Machine-learning estimates, not calculations

When Fm-3m InTe(110) on Pnma SnSe(100) is calculated with ML-estimated r2SCAN+rVV10 (remark: this method failed a lab check: work of separation), the work of separation per unit area is 0.41 J m⁻². When R-3m Sr2NBr(10-14) on Pm-3m CsPbBr3(110) is calculated with ML-estimated r2SCAN+rVV10, the work of separation per unit area is 0.5 J m⁻². When cubic Na₂S(111) with a L12 ScRh₃(111) overlayer is calculated with ML-estimated r2SCAN+rVV10 (remark: this method failed a lab check: work of separation), the work of separation per unit area is 0.7 J m⁻². When P63/mmc NiSb(10-10) on C2/c LiTa3O8(010) is calculated with ML-estimated r2SCAN+rVV10 (remark: this method failed a lab check: work of separation), the work of separation per unit area is 0.46 J m⁻². When tetragonal FeGa₃(111) with a rhombohedral RbSmSe₂(0001) overlayer is calculated with ML-estimated r2SCAN+rVV10, the work of separation per unit area is 0.46 J m⁻². When Li(110) on top of Hf-terminated SrHfO₃(101) (orthorhombic perovskite structure) is calculated with ML-estimated r2SCAN+rVV10 (remark: this method failed a lab check: a work of adhesion's change between two substrates), the interface separation energy is 1.28 J m⁻². We ran ML-estimated r2SCAN+rVV10 on 6H SiC(0001)B with a cubic YH₂(111) overlayer (remark: this method failed a lab check: work of separation) and found that its work of separation per unit area is 3 J m⁻². We ran ML-estimated r2SCAN+rVV10 on cubic SrTiO₃(100) with a B₂₇-TiB(001) overlayer (remark: this method failed a lab check: work of separation) and found that its work of separation per unit area is 2.84 J m⁻². We ran ML-estimated r2SCAN+rVV10 on R-3m RbHoS2(10-11) on Fm-3m Mg2Si(111) and found that its work of separation per unit area is 0.51 J m⁻². We ran ML-estimated r2SCAN+rVV10 on R-3m Bi3Se4(0001) on Fm-3m Pt(100) and found that its work of separation per unit area is 2.29 J m⁻². When orthorhombic TiSi(001) with a hexagonal TaSi₂(101̄0) overlayer is calculated with ML-estimated r2SCAN+rVV10, the work of separation per unit area is 3.34 J m⁻². We ran ML-estimated r2SCAN+rVV10 on tetragonal Ta₃B₂(111) with a trigonal HfTe₂(0001) overlayer and found that its work of separation per unit area is 1.35 J m⁻². We ran ML-estimated r2SCAN+rVV10 on hexagonal MoSe₂(0001) with an orthorhombic Cu₂GeTe₃(010) overlayer (remark: this method failed a lab check: work of separation) and found that its work of separation per unit area is 0.28 J m⁻². We ran ML-estimated r2SCAN+rVV10 on Cmcm BaPdS2(110) on R-3m LiRhO2(10-14) and found that its work of separation per unit area is 1.14 J m⁻². We ran ML-estimated r2SCAN+rVV10 on hexagonal Ti(101̄0) with an α-Ga(100) overlayer and found that its work of separation per unit area is 3.2 J m⁻². We ran ML-estimated r2SCAN+rVV10 on cubic TiC(100) with a tetragonal CoPt(101) overlayer and found that its work of separation per unit area is 2.68 J m⁻². When hexagonal CdSe(101̄0) with an orthorhombic NbB(010) overlayer is calculated with ML-estimated r2SCAN+rVV10 (remark: this method failed a lab check: work of separation), the work of separation per unit area is 2.02 J m⁻². When tetragonal MoSi₂(001) with a B2 TiRe(111) overlayer is calculated with ML-estimated r2SCAN+rVV10, the work of separation per unit area is 5.38 J m⁻². When D03 LaMg₃(100) with a tetragonal Ir₃Si(001) overlayer is calculated with ML-estimated r2SCAN+rVV10, the work of separation per unit area is 3.85 J m⁻². We ran ML-estimated r2SCAN+rVV10 on tetragonal CuGaSe₂(110) with a D022 NbGa₃(001) overlayer (remark: this method failed a lab check: work of separation) and found that its work of separation per unit area is 1.39 J m⁻². When cubic InAs(111)A with a corundum-type Mg₄Nb₂O₉(0001) overlayer is calculated with ML-estimated r2SCAN+rVV10, the work of separation per unit area is 0.8 J m⁻². We ran ML-estimated r2SCAN+rVV10 on R-3m Bi2Te2Se(0001) on R-3m Ca2PI(0001) and found that its work of separation per unit area is 0.16 J m⁻². When cubic GaSb(110) with a CrB-type TaB(010) overlayer is calculated with ML-estimated r2SCAN+rVV10 (remark: this method failed a lab check: work of separation), the work of separation per unit area is 3.21 J m⁻². When P63/mmc ZrNi3(10-10) on I41/a AgTcO4(101) is calculated with ML-estimated r2SCAN+rVV10 (remark: this method failed a lab check: work of separation), the work of separation per unit area is 2.68 J m⁻². We ran ML-estimated r2SCAN+rVV10 on TaN(101̄1) [P6̄m2] with a Cu3Au-type PaIr₃(111) overlayer and found that its work of separation per unit area is 4.59 J m⁻². We ran ML-estimated r2SCAN+rVV10 on P63/mmc CaIn2P2(0001) on P-3m1 Ge2As2Te5(0001) and found that its work of separation per unit area is 1.22 J m⁻². We ran ML-estimated r2SCAN+rVV10 on cubic CaO(100) with a C15 YRh₂(100) overlayer (remark: this method failed a lab check: work of separation) and found that its work of separation per unit area is 1.1 J m⁻². We ran ML-estimated r2SCAN+rVV10 on hexagonal Zr(0001) with a rhombohedral Sb(0001) overlayer and found that its work of separation per unit area is 1.8 J m⁻². When Cmcm YGe3(001) on C2/c CaAl4O7(110) is calculated with ML-estimated r2SCAN+rVV10 (remark: this method failed a lab check: work of separation), the work of separation per unit area is 1.7 J m⁻². We ran ML-estimated r2SCAN+rVV10 on Pnma SrCO3(101) on Fm-3m CaO(100) and found that its work of separation per unit area is 0.58 J m⁻². When δ-NbN(100) with a cubic V₃Sn(100) overlayer is calculated with ML-estimated r2SCAN+rVV10, the work of separation per unit area is 3.15 J m⁻². When half-Heusler VFeSb(110) with a SiO₂(100) [P4₁2₁2] overlayer is calculated with ML-estimated r2SCAN+rVV10, the work of separation per unit area is 2.14 J m⁻².